{"formula": "cubic Ba2NF", "sg": "Fd-3m, #227", "case": "O_N defect", "xc": "ML-hybrid DFT (HSE06)", "remark": "further charges may be stable", "donor ionization energy (+/0) [eV]": 0.1}
{"formula": "monoclinic Mg2TaN3", "sg": "P21/c, #14", "case": "Sb_Ta defect", "xc": "ML-DD-RSH-CAM", "remark": "further charges may be stable", "donor ionization energy (+/0) [eV]": 2.1}
{"formula": "trigonal Nb3SBr7", "sg": "P3m1, #156", "case": "Li_i defect", "xc": "ML-r²SCAN+rVV10 with HSE06 band edges", "remark": "further charges may be stable", "donor ionization energy (+/0) [eV]": 0.3}
{"formula": "hexagonal ZnS", "sg": "P63mc, #186", "case": "Al_Zn defect", "xc": "ML-r²SCAN with HSE06 band edges", "remark": "further charges may be stable", "donor ionization energy (+/0) [eV]": 0.0}
{"formula": "orthorhombic Na2GeS3", "sg": "Imm2, #44", "case": "Na_i defect", "xc": "ML-r²SCAN with HSE06 band edges", "remark": "further charges may be stable", "donor ionization energy (+/0) [eV]": 0.3}
{"formula": "orthorhombic BaSr2O3", "sg": "Immm, #71", "case": "Gd_Ba defect", "xc": "ML-hybrid DFT (HSE06)", "remark": "further charges may be stable; 4f levels left out", "donor ionization energy (+/0) [eV]": 0.0}
{"formula": "BeO", "sg": "P42/mnm", "case": "F on O's site", "xc": "ML-r²SCAN with HSE06 band edges", "remark": "further charges may be stable", "donor ionization energy (+/0) [eV]": 1.9}
{"formula": "cubic ordered InAs0.75P0.25", "sg": "P-43m, #215", "case": "V_P defect", "xc": "ML-DD-RSH-CAM", "remark": "further charges may be stable", "donor ionization energy (+/0) [eV]": 0.0}
{"formula": "ZnSiAs2", "sg": "I-42d", "case": "Nb on Si's site", "xc": "ML-r²SCAN with HSE06 band edges", "remark": "further charges may be stable", "donor ionization energy (+/0) [eV]": 1.4}
{"formula": "tetragonal Zn2OS", "sg": "I-42d, #122", "case": "H_S defect", "xc": "ML-hybrid DFT (HSE06)", "remark": "further charges may be stable", "donor ionization energy (+/0) [eV]": 0.0}
{"formula": "hexagonal YInO3", "sg": "P63cm, #185", "case": "Zr_Y defect", "xc": "ML-hybrid DFT (HSE06)", "remark": "further charges may be stable", "donor ionization energy (+/0) [eV]": 0.0}
{"formula": "In2MoO6", "sg": "P42/mnm", "case": "Nb on Mo's site", "xc": "ML-hybrid DFT (HSE06)", "remark": "further charges may be stable", "donor ionization energy (+/0) [eV]": 1.7}